Estimated by a model fitted to DFT

{"compound": "GaN", "system": "N_i-O_i", "method": "ML-estimated HSE06", "remark": "shallow levels aren't counted", "trap level Et − Ev (−/2−) [eV]": 3.18}
{"compound": "Si2N2O", "space_group": "Cmc21", "system": "Sr on Si's site next to Y on Si's site", "method": "estimated HSE06", "remark": "shallow levels aren't counted", "trap level Et − Ev (+/0) [eV]": 0.81}